# Learned estimates of DFT results for materials that may not exist

According to ML-r2SCAN on a learned potential's paths, migration of the Li vacancy in Sn2SmLi in Cmcm (path: the easiest) has a migration barrier of 0.75 eV.

At the ML-r2SCAN meta-GGA level, a-La-Hf-Si-O-N (cation ratio La:Hf:Si = 54:42:4, N/(N+O) = 0.13) (remark: a learned potential made the glass) shows a static dielectric constant of 22.9.

At the ML-r2SCAN+rVV10 level, GaTi2CsAs8O22 in Cm shows a shear modulus of 28.6 GPa.

At the ML model of the study of adsorption in HSE06+D4 (starting from r2SCAN+rVV10's structures) level, the (1 0 0) facet of Bi2ZnAgBa in I-4m2 shows an adsorption energy of H by HSE06+D4 of 0.10 eV.

According to ML-r2SCAN meta-GGA, the a-HfO2/crystalline RuW interface (remark: a learned potential made the glass) has a unrelaxed work of separation of 2.66 J/m².

According to ML-r2SCAN with HSE06 band edges, a Mn_Pd center in ThPd2O4 in I41/a (remark: further charges may be stable) has a transition level above valence band (0/-1) of 2.25 eV.

According to ML-r2SCAN meta-GGA, the a-Al2O3/AgHf interface (remark: a learned potential made the glass; this method failed a lab check) has an effective work function of 3.78 eV.

According to ML-r2SCAN meta-GGA, a Va_Fe× center in NiFe3 in Cmmm (Fe-rich) has a formation energy of 1.71 eV.

At the ML-r2SCAN+rVV10 level, Mn3VS4 in R-3m shows a bulk modulus of 88 GPa.

According to ML-r2SCAN meta-GGA, GaAs(110) with a Lu overlayer has an interface energy of -3.18 J/m².

According to ML-r2SCAN meta-GGA, the (11-20) facet of PtRu2SnY2 in R-3m has a surface energy of 1.53 J/m².

At the ML-r2SCAN meta-GGA level, the (1 1 1) facet of MoCu3O6 in Ia-3 shows an ionization energy of 6.19 eV.

According to ML-r2SCAN+rVV10, Hg2Zn2LiPS5 in P-1 (remark: without LO-TO splitting) has a highest zone-center phonon of 521 cm⁻¹.

According to ML-r2SCAN meta-GGA, Ta3Pt on amorphous ZrO2 (remark: a learned potential made the glass) has a unrelaxed work of separation of 3.63 J/m².

At the ML-r2SCAN meta-GGA level, Zn3CdCs2F12 in R-3m shows a formation energy of -2.45 eV per atom.

According to ML-HSE06+SOC, Al0.5625Ga0.4375Sb/In0.5625Al0.3125Ga0.125As0.8125Sb0.1875 on In0.3125Al0.6875As0.4375Sb0.5625(001) (remark: this method failed a lab check) has a hole barrier from the first layer into the second of 0.35 eV.